Read every value below as a machine-learned estimate of what the stated method would give, not as a calculation or measurement. Some random noise has been added.

For reference, the ML-estimated r2SCAN segregation energy (minimum dopant energy over interface sites minus its energy within the semiconductor) for N at an interstitial site at the boundary between Ge(001) and a film of Y5Si3 (Mn5Si3 type) (remark: an idealized interface) is about -4.5 eV.
Modelling the Cr/Si(001) heterointerface hosting Zn on a host lattice site (remark: an idealized interface) with ML-estimated r2SCAN, one finds that the segregation energy (best interface site versus semiconductor bulk, negative values favour pile-up) is -1.80 eV.
Modelling substitutional Sn on the Ge site located at the Ge(110)/TiSi boundary (remark: an idealized interface) with ML-estimated r2SCAN, one finds that the segregation energy (minimum dopant energy over interface sites minus its energy within the semiconductor) is -0.50 eV.
The segregation energy per dopant atom for an interstitial Al atom at the boundary between Si(110) and a film of V3Ge (remark: an idealized interface), according to ML-estimated r2SCAN, is -2.7 eV.
For a system consisting of interstitial Pd in the interfacial region of Pd/Si(001) (remark: an idealized interface), the ML-estimated r2SCAN segregation energy (best interface site versus semiconductor bulk, negative values favour pile-up) is -1.8 eV.
Here the energy of segregation (dopant at the optimal interface site minus dopant in the semiconductor) for a single Te atom replacing Si at an interface site in the Hf2Au (relaxed from COD 1510176)/SiGe(110) stack (remark: an idealized interface) is given by ML-estimated r2SCAN as -3.2 eV.
With ML-estimated r2SCAN, the interfacial segregation energy (energy at the preferred interface site, taking the semiconductor interior as zero) for a substitutional Sb atom at an interface site in the ZrOs (relaxed from COD 1523503)/Si(001) stack (remark: an idealized interface) is -1.1 eV.
The value we adopt for the ML-estimated r2SCAN energy of segregation (dopant at the optimal interface site minus dopant in the semiconductor) of an interface between amorphous HfTiO4 and Si(001) containing Zr at an interstitial site (remark: an idealized interface; a learned potential made the glass) is -0.88 eV.
Turning to interstitial Ni at the buried interface of Ni3Ge-covered Ge(110) (remark: an idealized interface), the ML-estimated r2SCAN segregation energy (best interface site versus semiconductor bulk, negative values favour pile-up) amounts to -2.05 eV.
In this work, the solute segregation energy (energy with the dopant at its preferred interface site less that with it in the semiconductor) for As on the Si sublattice placed at the Mo2C-on-Si(110) interface (remark: an idealized interface) at the ML-estimated r2SCAN level is -1.2 eV.
In ML-estimated r2SCAN, the bulk-to-interface segregation energy associated with one Na atom in an interstitial position in the interfacial region of TaIr3/Si(001) (remark: an idealized interface) is -0.67 eV.
